# Approximate values from a learned model for real and hypothetical materials

When CsKNa2Ta4O12 in R-3m, rhombohedral is calculated with ML-DFT (r2SCAN), the optical dielectric constant calculated with r2SCAN is 4.55.

When Li8Ag5B2As3O15 in Cc, monoclinic is calculated with ML-hybrid DFT (HSE06), the estimated energy gap is 2.44 eV.